Estimates for ideal, clean interfaces

With ML-r²SCAN+rVV10, we obtain for Rh2P(100) [Fm-3m]/Na(100) [Im-3m] a work of separation of 1.8 J/m².